Q: What does ML-DFT (r2SCAN) give for YBiP2O8 [I-4m2]?
A: The universal anisotropy index is 2.71.